Estimated by a model fitted to DFT

Formula, Theory, Remark, Ideal work of separation [J m-2]
cubic MgPd (100) covered by monoclinic TaSe3 (001), ML-r2SCAN+rVV10, -, 1.56
monoclinic CoGe (001) covered by perovskite Ti3AlC (100), ML-r2SCAN+rVV10, -, 3.82
P212121 BaGeO3(001) on Pmn21 Te2SO7(010), ML-r2SCAN+rVV10, -, 0.17
tetragonal FeF2 (110) covered by cubic ThN (100), ML-r2SCAN+rVV10, this method failed a lab check: work of separation, 2.27
cubic SnF3 (111) covered by cubic NbRuSb (110), ML-r2SCAN+rVV10, -, 1.19
tetragonal BaTe2 (112) covered by monoclinic TaS3 (10-2), ML-r2SCAN+rVV10, this method failed a lab check: work of separation, 0.35
Pm-3m LaZn(111) on Fm-3m KF(100), ML-r2SCAN+rVV10, this method failed a lab check: work of separation, 0.44
Fd-3m SrPd2(110) on I-42d CuInS2(110), ML-r2SCAN+rVV10, this method failed a lab check: work of separation, 1.73
bcc Li (110) covered by cubic LaNi2 (111), ML-r2SCAN+rVV10, -, 1.18
tetragonal TmOI (001) covered by cubic SrMg (100), ML-r2SCAN+rVV10, this method failed a lab check: work of separation, 0.77
bcc Mo (110) covered by antifluorite Ir2P (100), ML-r2SCAN+rVV10, -, 6.36
cubic ZnSe (110) covered by tetragonal AgAlS2 (101), ML-r2SCAN+rVV10, -, 0.43